Predictions of a model fitted to DFT for known or invented materials

Cu2BeSiS4 (I-42m), Al on Cu's site / ML-DD-RSH-CAM (remark: further charges may be stable) / trap level Et − Ev (+/0): 2.02 eV
C₁₅H₂₂O₃ (No. 1), (11̄1) slab / ML-RPBE / RPBE Ead(OH): 1.09 eV